Properties predicted by machine learning for possibly hypothetical materials (not calculations).

Q: What does ML-r²SCAN with HSE06 band edges give for a Ni3Si contact to ZnO (0001) (remark: this method failed a lab check)?
A: The n-SBH is 0.07 eV.

Q: What does ML-r²SCAN with HSE06 band edges give for a W2B contact to AlGaN2 (10-10) (remark: this method failed a lab check)?
A: The n-SBH is 1.55 eV.

Q: What does ML-r²SCAN with HSE06 band edges give for a NiAs contact to GaN (10-10) (remark: this method failed a lab check)?
A: The n-SBH is 1.11 eV.

Task: estimate the ML-r²SCAN with HSE06 band edges result for an Y3Si5 contact to AlN (0001) (remark: this method failed a lab check).
Answer: n-SBH 2.38 eV

Q: What does ML-r²SCAN with HSE06 band edges give for LaSn3 on Ga2AsSb(001) (remark: this method failed a lab check)?
A: The n-SBH is -0.12 eV.

Q: What does ML-r²SCAN with HSE06 band edges give for a PtGe contact to H-terminated diamond (111) (remark: this method failed a lab check)?
A: The n-SBH is 4.81 eV.

Task: estimate the ML-r²SCAN with HSE06 band edges result for BePd on Si(001) (remark: this method failed a lab check).
Answer: n-SBH 0.59 eV

Task: estimate the ML-r²SCAN with HSE06 band edges result for a La4Rh3 contact to ZnTe (110) (remark: this method failed a lab check).
Answer: n-SBH 0.64 eV